Estimated by a model fitted to DFT

| crystal | space group | system | method | result |
|---|---|---|---|---|
| 3C-silicon carbide | - | defect pair of boron substituting for carbon and vanadium substituting for silicon | ML-HSE06 | binding energy (positive = bound) for B_C^-1 + vanadium_Si^+1 → (B_C-vanadium_Si)^0 1.01 eV |
| alpha-tin monoxide | No. 129 | defect pair of a fluorine interstitial defect and a lithium interstitial defect (F_i–Li_i) | estimated HSE06 | binding energy (positive = bound) for F_i^-1 + Li_i^+1 → (F_i-Li_i)^0 0.64 eV |
| fluorite ceria | - | defect pair of gallium substituting for cerium and a copper interstitial defect (Ga_Ce–Cu_i) | surrogate HSE06 | binding energy (positive = bound) for Ga_Ce^-1 + Cu_i^-1 → (Ga_Ce-Cu_i)^-2 1.24 eV |
| carbon | No. 227 | defect pair of a substitutional arsenic dopant and an iron interstitial defect (As_C–Fe_i) | estimated HSE06 | binding energy (positive = bound) for As_C^0 + Fe_i^-1 → (As_C-Fe_i)^-1 2.84 eV |
| baddeleyite-type hafnium oxide | - | defect pair of tantalum substituting for hafnium and titanium substituting for hafnium (Ta_Hf–Ti_Hf) | surrogate HSE06 | binding energy (positive = bound) for Ta_Hf^+1 + Ti_Hf^0 → (Ta_Hf-Ti_Hf)^+1 0.08 eV |
| ordered Hf0.5Zr0.5O2 | No. 7 | defect pair of rhenium substituting for zirconium and silicon substituting for oxygen (Re_Zr–Si_O), an ordered alloy | surrogate HSE06 | binding energy (positive = bound) for Re_Zr^+1 + Si_O^-2 → (Re_Zr-Si_O)^-1 1.83 eV |
| disilicon dinitride oxide | No. 36 | defect pair of boron substituting for silicon and rhenium substituting for silicon (B_Si–Re_Si) | estimated HSE06 | binding energy (positive = bound) for neutral pair from neutral constituents 3.05 eV |
| aluminum nitride | - | defect pair of manganese substituting for aluminum and oxygen substituting for nitrogen (Mn_Al–O_N) | ML-estimated HSE06 | binding energy (positive = bound) for Mn_Al^+1 + O_N^+1 → (Mn_Al-O_N)^+2 -0.46 eV |
| β-gallium oxide | No. 12 | defect pair of germanium substituting for gallium and a cobalt interstitial defect (Ge_Ga–Co_i) | ML-HSE06 | binding energy (positive = bound) for Ge_Ga^+1 + Co_i^+1 → (Ge_Ga-Co_i)^+2 -0.49 eV |
| magnesium oxide | - | defect pair of hafnium substituting for magnesium and lithium substituting for magnesium (Hf_Mg–Li_Mg) | ML-HSE06 | binding energy (positive = bound) for p-type limit, EF = Ev 0.61 eV |
| HfSiO4 | I41/amd | Lu on Hf's site next to a vacancy of Si | ML-HSE06 | binding energy (positive = bound) for Lu_Hf^-1 + V_Si^0 → (Lu_Hf-V_Si)^-1 0.26 eV |
| diamond cubic Si | Fd-3m | Pt on Si's site next to interstitial Cu | ML-HSE06 | binding energy (positive = bound) for Pt_Si^-1 + Cu_i^0 → (Pt_Si-Cu_i)^-1 1.05 eV |
| gallium arsenide | - | defect pair of a carbon interstitial defect and a hydrogen interstitial defect (C_i–H_i) | estimated HSE06 | binding energy (positive = bound) for neutral pair from neutral constituents 2.15 eV |
| h-boron nitride | - | defect pair of scandium substituting for boron and a cobalt interstitial defect (Sc_B–Co_i) | estimated HSE06 | binding energy (positive = bound) for Sc_B^0 + Co_i^+1 → (Sc_B-Co_i)^+1 0.78 eV |
| gallium nitride | - | defect pair of cadmium substituting for gallium and sodium substituting for gallium (Cd_Ga–Na_Ga) | surrogate HSE06 | binding energy (positive = bound) for EF = Ev + Eg/2 -0.66 eV |
| A-type lanthanum oxide | - | defect pair of a chlorine interstitial defect and a potassium interstitial defect (Cl_i–K_i) | estimated HSE06 | binding energy (positive = bound) for n-type limit, EF = Ec 0.31 eV |
| monoclinic zirconia | No. 14 | defect pair of barium substituting for zirconium and chlorine substituting for oxygen (Ba_Zr–Cl_O) | ML-estimated HSE06 | binding energy (positive = bound) for neutral pair from neutral constituents 4.01 eV |
| IGZO | No. 10 | defect pair of lithium substituting for indium and silicon substituting for indium (Li_In–Si_In), an ordered alloy | ML-estimated HSE06 | binding energy (positive = bound) for Li_In^0 + Si_In^+1 → (Li_In-Si_In)^+1 0.67 eV |
| zinc-blende SiGe | F-43m | Al on Si's site next to interstitial F, an ordered alloy | estimated HSE06 | binding energy (positive = bound) for Al_Si^-1 + F_i^-1 → (Al_Si-F_i)^-2 -0.21 eV |
| wurtzite ZnO | P63mc | Cu on Zn's site next to P on O's site | surrogate HSE06 | binding energy (positive = bound) for neutral pair from neutral constituents 0.89 eV |
| beta-silicon nitride | - | defect pair of boron substituting for silicon and strontium substituting for silicon (B_Si–Sr_Si) | estimated HSE06 | binding energy (positive = bound) for n-type limit, EF = Ec -0.58 eV |
| anatase (titanium dioxide) | - | defect pair of magnesium substituting for titanium and tungsten substituting for titanium (Mg_Ti–W_Ti) | ML-predicted HSE06 | binding energy (positive = bound) for EF = Ev + Eg/2 0.53 eV |
| 2H-molybdenum disulfide | No. 194 | defect pair of tantalum substituting for molybdenum and a potassium interstitial defect (Ta_Mo–K_i) | ML-predicted HSE06 | binding energy (positive = bound) for neutral pair from neutral constituents 1.84 eV |
| corundum (alumina) | - | defect pair of silicon substituting for aluminum and a chromium interstitial defect (Si_Al–Cr_i) | ML-predicted HSE06 | binding energy (positive = bound) for p-type limit, EF = Ev -1.14 eV |